ML estimates for materials that may not exist (not simulated directly):

- orthorhombic Ca5Ga4Cu3Pt3 in Pmn2_1: ML-DFT (r2SCAN) reflection dip wavelength λ_dip 483 nm
- orthorhombic Sc2Mn2GaGePt3 in Pmm2: ML-DFT (r2SCAN) reflection dip wavelength λ_dip 533 nm
- orthorhombic Ba4Mg2Zn7RuAu6 in Cmmm: ML-DFT (r2SCAN) reflection dip wavelength λ_dip 520 nm
- orthorhombic YMn3Co2 in Cmmm: ML-DFT (r2SCAN) reflection dip wavelength λ_dip 493 nm
- tetragonal La2Bi3Pt4Rh6O10 in I4/mmm: ML-DFT (r2SCAN) reflection dip wavelength λ_dip 594 nm
- orthorhombic Te6In5Ga in Cmmm: ML-DFT (r2SCAN) reflection dip wavelength λ_dip 691 nm
- monoclinic Ni2IrSi2 in C2/m: ML-DFT (r2SCAN) reflection dip wavelength λ_dip 499 nm
- Zn5SnGe in P4/mmm: ML-DFT (r2SCAN) reflection dip wavelength λ_dip 587 nm
- hexagonal SrZn3Ag2 in P6/mmm: ML-DFT (r2SCAN) reflection dip wavelength λ_dip 528 nm
- monoclinic LaCuAg in C2/m: ML-DFT (r2SCAN) reflection dip wavelength λ_dip 449 nm
- orthorhombic V5In2Si2 in Cmmm: ML-DFT (r2SCAN) reflection dip wavelength λ_dip 525 nm
- tetragonal LaNiPt4Ga2 in P4/mmm: ML-DFT (r2SCAN) reflection dip wavelength λ_dip 500 nm
- hexagonal V3AsC2 in P6_3/mmc: ML-DFT (r2SCAN) reflection dip wavelength λ_dip 416 nm
- cubic Ba2RhCuMo6 in Fm-3m: ML-DFT (r2SCAN) reflection dip wavelength λ_dip 498 nm
- hexagonal BaZrS3 in P6_3/mmc: ML-r²SCAN+rVV10 reflection dip wavelength λ_dip 546 nm
- ScMn2Co9 in R-3m: ML-DFT (r2SCAN) reflection dip wavelength λ_dip 488 nm
- hexagonal La2Pt2GeZn in P-6m2: ML-DFT (r2SCAN) reflection dip wavelength λ_dip 495 nm
- Nb6MoRu5 in Immm: ML-DFT (r2SCAN) reflection dip wavelength λ_dip 610 nm
- YSeO in P4/nmm: ML-DFT (r2SCAN) reflection dip wavelength λ_dip 429 nm
- tetragonal YPt3Ga in I4mm: ML-DFT (r2SCAN) reflection dip wavelength λ_dip 618 nm
- HoZnBa in P63/mmc: ML-DFT (r2SCAN) reflection dip wavelength λ_dip 496 nm
- tetragonal Sr4NiGe3Au in P4/mmm: ML-DFT (r2SCAN) reflection dip wavelength λ_dip 499 nm
- Y2MgGa4Sn3 in P-4m2: ML-DFT (r2SCAN) reflection dip wavelength λ_dip 469 nm
- rhombohedral Sb3Te2IrO6 in R-3m: ML-r²SCAN+rVV10 reflection dip wavelength λ_dip 560 nm